Predictions of a model fitted to DFT for possibly hypothetical materials:

ML-r2SCAN meta-GGA predicts that Y3NaSiSe7 [P63] (T/K = 300) has a κ_L (isotopically pure) of 1.17 W/(m·K).

ML-r2SCAN meta-GGA gives Pt6BiZn7Y8C10 [Pmm2] a shear elastic modulus of 52 GPa.

ML-DFT (PBEsol) gives Rh6Pt22PdMn5Er8 [P1] a shear elastic modulus of 75 GPa.

ML-r2SCAN+rVV10 predicts that the strontium thallium gallium telluride Sr2TlGaTe5 [Cmc21] has an electron effective mass of 0.274 m_e.

ML-r2SCAN+rVV10 predicts that the HfO2(101) (P42/nmc)/CuPN2(100) (I-42d) interface (remark: this method failed a lab check) has an interfacial work of separation of 1.56 J m-2.

ML-r2SCAN+rVV10 predicts that In2Rb2As2O [P63/mmc] has an electron effective mass of 0.117 m_e.

ML-r2SCAN+rVV10 gives amorphous B64C26N10 at 1.539 g/cm³ (remark: a learned potential made the glass) a formation energy of 0.19 eV atom⁻¹.

ML-r2SCAN meta-GGA predicts that Rh in dilute solid solution in gold (Au) has a ΔH_sol (elemental solute reference) of 0.53 eV.

ML-r2SCAN meta-GGA gives the Ti2Ga–3C-SiC(001) interface an interfacial energy of 1.58 J m-2.

ML-r2SCAN meta-GGA gives the actinium vanadium selenide Ac2VSe4 [P21/m] a shear elastic modulus of 23.8 GPa.

ML-r2SCAN with HSE06's shift gives amorphous As25Se75 (remark: a learned potential made the glass; this method failed a lab check) an estimated optical band gap (Tauc) of 1.53 eV.

ML-r2SCAN+rVV10 predicts that C8H24N4P4 [I41/a] has an effective hole mass of 4.5 m_e.

ML-r2SCAN+U predicts that LuAlO4 [Cmmm] has a formation energy from the elements of -2.94 eV atom⁻¹.

ML-r2SCAN meta-GGA gives Pd3Cu9Ga32Sm3La9 [P-6m2] a bare plasma frequency ω_pl of 2.83 eV.

ML-HSE06 hybrid DFT gives Si0.85Al0.15O0.96N0.64 glass (remark: a learned potential made the glass) an estimated E_g including tail states of 4.67 eV.

ML-r2SCAN+rVV10 gives the MnIr(112) (P4/mmm)/Mg(0001) (P63/mmc) interface (remark: this method failed a lab check) an interfacial work of separation of 3.07 J m-2.

ML-r2SCAN meta-GGA predicts that the copper zirconium iron telluride CuZrFeTe4 [P4122] has a formation energy from the elements of -0.45 eV atom⁻¹.

ML-r2SCAN+rVV10 predicts that amorphous Si75Zr13W12 oxide (remark: a learned potential made the glass) has an E of 59 GPa.

ML-r2SCAN+rVV10 gives P6/mmm YGa2(10-11) on P-62m CaP(10-10) (remark: this method failed a lab check) an interfacial work of separation of 1.51 J m-2.

ML-r2SCAN+rVV10 with HSE06 band edges gives Au(100)/1L ZrSe2 (remark: this method failed a lab check) a φ_Bn of 0.29 eV.

ML-r2SCAN meta-GGA predicts that yttrium titanium tantalate (YTiTaO6) [P-31c] has an effective hole mass of 2.81 m_e.

ML-r2SCAN meta-GGA gives the (011) surface of FrCdAlF6 [Imma] a γ_surf of 0.53 J m-2.

ML-r2SCAN meta-GGA predicts that K2Na3Zn5P3N2 [P-1] has a bulk modulus B of 47.6 GPa.

ML-r2SCAN meta-GGA gives the magnesium gold gallium sulfide MgAuGaS3 [R3m] a r2SCAN-calculated ε_inf of 6.01.